# Predictions of a model fitted to DFT

ML-r2SCAN meta-GGA gives orthorhombic O7RaSrTa2 [Immm] (temp. 300 K) an isotopically pure lattice thermal conductivity of 3.9 W m⁻¹ K⁻¹. ML-r2SCAN meta-GGA predicts that amorphous SiO2/HfO2 with an oxide layer of 75% La and 25% Ti (remark: a learned potential made the glass; this method failed a lab check; the HfO2 is largely crystalline) has a threshold voltage shift of -0.496 V. ML-r2SCAN meta-GGA gives the (013) surface plane of orthorhombic S2Sc2Se [Fddd] an E_vac − E_VBM of 5.77 eV. ML-r²SCAN+rVV10 with HSE06 band edges gives N on Se's site in Sr2GeSe4 [Ama2] (remark: further charges may be stable) an acceptor ionization energy (-/0) of 0.83 eV. ML-r²SCAN+rVV10 gives cubic AsCuLi2 [F-43m] an effective mass of a hole (m*h) of 0.252 m0. ML-r2SCAN meta-GGA gives rhombohedral LiS4Sn2Tl [R-3m] an estimated band gap of 0.00 eV. ML-r²SCAN+rVV10 predicts that Ta3InGa2 [P4/mbm] has a compression modulus of 167 GPa. ML-r2SCAN meta-GGA gives Ca7In4Ga2O16 [P21/m] a mean κ_lat at room temperature with no phonon–isotope scattering (r2SCAN phonon BTE) of 3.17 W m⁻¹ K⁻¹. ML-r2SCAN meta-GGA predicts that Ca2Zn(SeO3)3 [P-1] has an effective mass of a hole (m*h) of 7.4 m0. ML-HSE06 with spin–orbit coupling gives Zn0.5Cd0.5Se0.9375Te0.0625/AlAs on GaAs(001) (remark: this method failed a lab check) a hole barrier from Zn0.5Cd0.5Se0.9375Te0.0625 into AlAs of -0.15 eV. ML-r2SCAN meta-GGA gives the (114) surface plane of tetragonal BPt [I4_1md] a surface energy γ of 1.52 J/m^2. ML-r²SCAN+rVV10 gives rhombohedral Hg5SSe4 [R3m] (remark: without LO-TO splitting) a highest Γ-point phonon frequency of 249 1/cm. ML-DFT (PBEsol) gives the (001) surface plane of monoclinic CFe2MnSn [C2/m] a surface energy γ of 1.77 J/m^2. ML-r2SCAN meta-GGA gives LiScZr11O23 [P1] an effective mass of a hole (m*h) of 7.4 m0. ML-r2SCAN meta-GGA predicts that SrAlGeH [P3m1] has an εs of 17.6. ML-r²SCAN, quasi-harmonic to first order predicts that tetragonal CdMn4S5 [I4/m] has an αV/3 at room temperature (r2SCAN) of 16.3 ×10⁻⁶ K⁻¹. ML-r2SCAN meta-GGA predicts that the (111) surface plane of orthorhombic N3Nb4Re [Amm2] has a surface energy γ of 2.57 J/m^2. ML-r²SCAN+rVV10 with HSE06 band edges predicts that SrTiO3(100) covered by TiS3(001) has a hole barrier from TiS3 into SrTiO3 of 0.54 eV. ML-r²SCAN+rVV10 gives triclinic C10H11PO2Se [P-1] an electron effective mass m* of 4.8 m0. ML-r²SCAN+rVV10 with HSE06 band edges predicts that single-layer PtSe2 contacted by Co(0001) (remark: this method failed a lab check) has a φBn of 1.05 eV. ML-r2SCAN meta-GGA predicts that Nb2AlC/H-terminated diamond(110) has an interfacial energy of 1.29 J/m^2. ML-r²SCAN with HSE06 band edges predicts that Mg on Cu's site in Cu2S [P43212] (in the growth that favours it most) (remark: further charges may be stable) has a formation energy ΔEf with the Fermi level at the center of the bandgap of 1.40 eV. an ML model of a dielectric-dependent hybrid with spin–orbit coupling gives β-Al0.5In0.25Ga1.25O3/β-AlIn0.25Ga0.75O3 on β-Al0.5Ga1.5O3(001) (remark: this method failed a lab check) a hole barrier from β-Al0.5In0.25Ga1.25O3 into β-AlIn0.25Ga0.75O3 of 0.21 eV. ML-HSE06 hybrid DFT predicts that O on Sb's site in Nb2Ir2GaSb [I-42d] (remark: further charges may be stable) has a charge-state transition level (0/+) referenced to the VBM of 0.24 eV. ML-r²SCAN+rVV10 with HSE06 band edges gives TiN(100) on MgS(100) (remark: this method failed a lab check) a φBn of 0.90 eV. ML-r²SCAN+rVV10 predicts that Cu(001) on NaF(001) (rock salt structure) (remark: this method failed a lab check) has a work of interfacial separation per unit area of 0.38 J/m^2. ML-r²SCAN+rVV10 with HSE06 band edges gives single-layer WSSe (Se side down) contacted by Cu(111) (remark: this method failed a lab check) a φBn of 0.80 eV. ML-r2SCAN meta-GGA predicts that Ba6SiGe3O14 [Cm] has an electronic contribution to the dielectric constant of 3.21. ML-r2SCAN meta-GGA gives orthorhombic Hg6Nb3Rb2S16Tl3 [Pnma] a mean κ_lat at room temperature with no phonon–isotope scattering (r2SCAN phonon BTE) of 0.307 W m⁻¹ K⁻¹. ML-r²SCAN+U gives the (105) surface plane of tetragonal N2O6Zn [I-42d] a surface energy γ of 0.21 J/m^2. ML-r²SCAN+rVV10 predicts that K2Al8Sb2As3N6 [P3m1] has an estimated band gap of 0.00 eV. ML-r2SCAN meta-GGA predicts that Ta20.6Sr7.1Si4.5O67.7 glass (remark: a learned potential made the glass) has a formation energy per atom of -3.05 eV/atom.